ML-r2SCAN predicts that Cs2RbGa9 [#119] has a mh* of 0.24 m_0.

ML-r2SCAN+U predicts that Pr3WO7 [P212121] has a mh* of 9 m_0.

ML-r2SCAN predicts that RaNaFeB3P3H9 [#216] has a mh* of 8 m_0.

ML-r2SCAN gives Li5NI2 [#71] a mh* of 6 m_0.

ML-r2SCAN+U predicts that BaCu3V2O8(OH)2 [#5] has a mh* of 8 m_0.

ML-r2SCAN predicts that KNa6AgSe2S2O16 [P212121] has a mh* of 25 m_0.

ML-r2SCAN+rVV10, averaged at 300 K gives Bi2GeO5 [#36] a direction-averaged hole mass of 2.1 m_0.

ML-r2SCAN+rVV10 predicts that C24H31KTa4O16 [P-1] has a mh* of 15 m_0.